crystal, symmetry, system, functional, remark, result
amorphous S5Te91Ag4, -, -, ML-r2SCAN+rVV10, a learned potential made the glass, density ρ 5.83 g/cm^3
"a-TeO₂–Nb₂O₅–La₂O₃ (72.6 mol% TeO₂, 19.7 mol% Nb₂O₅, 7.6 mol% La₂O₃)", -, -, ML-r2SCAN with HSE06's shift, a learned potential made the glass; this method failed a lab check, predicted band gap energy by the Tauc method 3.72 eV
BiTeCl, Pmmn, -, ML-r²SCAN, -, high-frequency dielectric constant ε_∞ (r2SCAN) 12.3
nickel disilicide/4H-SiC(0001) contact, -, -, ML-r²SCAN, -, interfacial energy per unit area (γ_int) 1.57 J/m²
Ag2MgSiSe2S2, C2, Y on Mg's site, "an ML model of the study of a defect (r2SCAN, against HSE06's band edges, with one trapped carrier's self-interaction removed)", further charges may be stable, ΔE_f of the defect at midgap under optimal growth conditions for its formation 1.32 eV
interface between a-Si₀.₇Ga₀.₃O₁.₁₃N₀.₄₈ and silicon, -, -, ML-r2SCAN with hybrid band edges, a learned potential made the glass; this method failed a lab check, conduction-edge offset (barrier for electrons) 1.45 eV
ordered Hg₀.₂₅Zn₀.₇₅S, P4̄3m, "interchange of one S atom and one Zn atom, charge: 0", ML-r2SCAN+rVV10, -, energy cost of swapping two nearby atoms 5.05 eV
NaBe₄Al₂AgO₈, I4̄2m, -, ML-HSE06, -, optical dielectric constant 3.08
KBaCoH₆, F4̄3m, -, ML-r²SCAN, -, valence-band hole effective mass 48 mₑ
"ZnCdSe (Zn fraction 0.1875)/InGaAs (In fraction 0.875) interface, pseudomorphic on GaAs(001)", -, -, ML-HSE06 + spin-orbit coupling, this method failed a lab check, band offset VBM(first layer) − VBM(second layer) -0.90 eV
potassium(110) on top of B-terminated aluminium diboride-structured magnesium diboride (101̄4), -, -, ML-r2SCAN+rVV10, this method failed a lab check, reversible work per unit area to separate the interface into two free surfaces 1.00 J/m²
Rb₃VO₃S(121̄) slab, P2₁/m, -, ML-r2SCAN+rVV10, -, ionization potential (IP) 4.30 eV